ML estimates for possibly hypothetical materials (not calculations)

melt-quenched amorphous Si₀.₄Ta₀.₃₅Y₀.₂Sr₀.₀₅O₂.₀₂₅ was studied in ML-r²SCAN (remark: a learned potential made the glass), where its E_form equals -3.13 eV per atom.
N₃S₂ [I4/mmm] was studied in ML-r²SCAN, where its elastic shear modulus equals 8.3 GPa.
Within ML-r²SCAN, quasi-harmonic to first order, Ti2Al3CrSiHg [P42/mnm] is found to have a r²SCAN orientation-averaged coefficient of linear thermal expansion at room temperature of 11.7 ×10⁻⁶ K⁻¹.
Cs3Sr2UTe6 [C2/m] was studied in ML-r²SCAN and r²SCAN+rVV10, where its static dielectric constant κ equals 10.8.
Within ML-r²SCAN+rVV10, Fr₂P₇Br₂₁O₈ [P1̄] is found to have a hole mass of 8.2 m_0.
Within ML-r²SCAN+rVV10, the TaSe₂Br₂ homobilayer (remark: this method failed a lab check) is found to have a W_sep of 0.231 J/m².
Na2VAuF8 [P-1] was studied in ML-r²SCAN+U, where its hole mass equals 9.0 m_0.
Within ML-r²SCAN+rVV10, melt-quenched amorphous In₀.₆₈Ge₀.₂₁Al₀.₀₇Sn₀.₀₄O₁.₆₂₅ (remark: a learned potential made the glass) is found to have an E_form of -1.87 eV per atom.
Within ML-HSE06 with spin–orbit coupling, ZnTe/GaAs0.5Sb0.5 on InP(001) (remark: this method failed a lab check) is found to have an Ev(ZnTe) - Ev(GaAs₀.₅Sb₀.₅) of -0.33 eV.
TaN (101̄1) [P6̄2m]/X₁-Pr₂SiO₅ (101̄) was studied in ML-r²SCAN+rVV10 with HSE06 band edges (remark: this method failed a lab check; 4f levels left out), where its n-type SBH equals 2.11 eV.
The (100) surface of CdMg₂S₃ [Cmc2₁] was studied in ML-r²SCAN, where its E_vac − E_VBM equals 6.84 eV.
melt-quenched amorphous Ge₀.₁₃Sb₀.₃₉Se₀.₄₈ was studied in ML-r²SCAN+D3 (remark: a learned potential made the glass), where its predicted bandgap without tail states equals 1.27 eV.
a VPt₂/AlP (110) Schottky contact was studied in ML-r²SCAN, where its energy per unit interface area equals 0.64 J/m².
Al₂O₃ covered by RuLa was studied in ML-r²SCAN (remark: a learned potential made the glass), where its work of adhesion Wad for rigid separation equals 2.22 J/m².
Within ML-r²SCAN+rVV10, the (101̄4) surface of RaSiSn₃TeO₈ [R3m] is found to have a specific surface energy of 0.75 J/m².
Within ML-r²SCAN, dilute-limit Sb incorporation in tungsten [Pm3̄n] is found to have an E_sol relative to the pure solute element of 1.92 eV.
GaS (0001) on KBr (100), lattice match 2 was studied in ML-r²SCAN+rVV10 with HSE06 band edges, where its Ev(GaS) - Ev(KBr) equals 0.59 eV.
Within ML-r²SCAN, a neutral V_N center in Fe₃N₂ [I4/mmm] (N-rich) is found to have a formation energy of 0.55 eV.
Within ML-r²SCAN+U, CoMn₃(BiO₄)₄ [P1̄] is found to have an elastic shear modulus of 67 GPa.
melt-quenched amorphous silicon strontium oxynitride (Sr/(Si+Sr) = 0.36, N/(N+O) = 0.36) was studied in an ML model of a learned potential, where its dens. equals 3.43 g cm⁻³.
SnGeRuO₆ [P312] was studied in ML-r²SCAN (remark: without LO-TO splitting), where its highest-frequency Γ mode without LO–TO splitting equals 729 1/cm.
Sc2CdTe2Pb3I10 [P1] was studied in ML-r²SCAN+rVV10, where its electron band mass equals 1.61 m_0.
Within ML-r²SCAN, a ZrZn/Ge (110) Schottky contact is found to have an energy per unit interface area of -0.19 J/m².
Mo(110) on Sr2TiO4(001) (K2NiF4 structure) was studied in ML-r²SCAN+rVV10 with HSE06 band edges, where its n-type SBH equals -0.08 eV.
amorphous Nb53Mo47 oxide was studied in ML-r²SCAN+rVV10 (remark: a learned potential made the glass), where its elastic modulus (E) equals 48.1 GPa.
The (202̄1) surface of Y₆MoSb₂ [P6̄2m] was studied in ML-r²SCAN, where its specific surface energy equals 1.03 J/m².
Fe₈Sn [I4/mmm] was studied in ML-PBEsol, where its electron-phonon resistivity at 300 K equals 17.8 μΩ·cm.
Within an ML model of the study of adsorption in HSE06 (starting from r²SCAN's structures), the (112̄3) surface of Ti₃Hf [R3̄c] is found to have a Cl adsorption energy (HSE06) of -3.00 eV.
Within ML-r²SCAN, melt-quenched amorphous Si₀.₅₃Al₀.₃₁Ca₀.₁B₀.₀₆O₁.₇₁₅ (remark: a learned potential made the glass) is found to have a low-frequency dielectric constant of 5.62.
Within ML-r²SCAN, Y2Mg4O9 [P-3c1] is found to have an electron band mass of 2.28 m_0.
zinc succinate [C2] was studied in ML-r²SCAN, where its electron band mass equals 3.8 m_0.
Within ML-r²SCAN, Sc₃HfSbCo [P3̄m1] is found to have an elastic shear modulus of 44.7 GPa.